Surrogate-model predictions

According to ML-estimated r²SCAN+rVV10, ZrNi3(10-11) covered by Ti2Se(100) has a W_sep of 4.31 J m-2.
According to ML-estimated r²SCAN+rVV10, NiB(111) covered by ThTe(110) has a W_sep of 2.46 J m-2.